Neural-network predictions for materials that may not exist

compound & space group & functional & estimated band gap [eV] \\
\hline
orthorhombic Au$_{6}$Mn$_{4}$Pd$_{3}$V$_{3}$ & Immm & ML-r2SCAN meta-GGA & 0.00 \\
Cr3B2 & P4/mbm & ML-r2SCAN+rVV10 & 0.00 \\